Estimates for ideal, clean interfaces

zinc telluride (100) on top of titanium cobalt antimonide (110) by ML-r²SCAN+rVV10 => work of interfacial separation 1.12 J m⁻²
aluminum diboride (0001) on top of barium zinc oxysulfide (010) by ML-r²SCAN+rVV10 (remark: this method failed a lab check: work of separation) => work of interfacial separation 0.62 J m⁻²
LiZn(111) on top of dysprosium oxytelluride (103) by ML-r²SCAN+rVV10 (remark: this method failed a lab check: work of separation) => work of interfacial separation 0.96 J m⁻²
YIr2(110) on top of β-Co(110) by ML-r²SCAN+rVV10 => work of interfacial separation 3.65 J m⁻²
Sc-terminated scandium diboride (0001) with a niobium(110) overlayer by ML-r²SCAN+rVV10 (remark: this method has passed no lab check, and failed one on pairs that react) => work of separation (WoS) 3.33 J m⁻²
Ba2Nb5O9(001) on top of ruthenium aluminide (100) by ML-r²SCAN+rVV10 => work of interfacial separation 3.71 J m⁻²
I4/mmm Dy2O2Te(103) on Fd-3m Si(110) by ML-r²SCAN+rVV10 => work of interfacial separation 1.47 J m⁻²
SrPd2(111) on top of cobalt disilicide (111) by ML-r²SCAN+rVV10 => work of interfacial separation 2.22 J m⁻²
copper disulfide (100) on top of Zr5Si3(10-10) by ML-r²SCAN+rVV10 => work of interfacial separation 4.18 J m⁻²
magnesium diboride (10-11) on top of ZrNi3(10-10) by ML-r²SCAN+rVV10 => work of interfacial separation 3.84 J m⁻²
disilicon dinitride oxide (010) with a ruthenium(0001) overlayer by ML-r²SCAN+rVV10 (remark: this method failed its lab check) => work of separation (WoS) 2.55 J m⁻²
rock salt-type tantalum nitride (001) with a barium(110) overlayer by ML-r²SCAN+rVV10 (remark: this method has passed no lab check, and failed one on pairs that react) => work of separation (WoS) 1.18 J m⁻²
LiTa3O8(010) on top of distrontium germanide (100) by ML-r²SCAN+rVV10 => work of interfacial separation 1.46 J m⁻²
potassium tetrafluoroaluminate (102) on top of Ca2AsI(10-14) by ML-r²SCAN+rVV10 => work of interfacial separation 0.52 J m⁻²
KNdS2(10-14) on top of ceria(110) by ML-r²SCAN+rVV10 => work of interfacial separation 0.84 J m⁻²
La-terminated lanthanum oxyorthosilicate (010) with an aluminum(001) overlayer by ML-r²SCAN+rVV10 (remark: this method failed a lab check: a work of adhesion's change between two substrates) => work of separation (WoS) 1.08 J m⁻²